Within ML-r²SCAN+rVV10, BaScAgSe₂S (space group Cmcm, #63) is found to have a heat capacity per unit mass at constant volume and 298 K of 0.30 kJ/(kg K).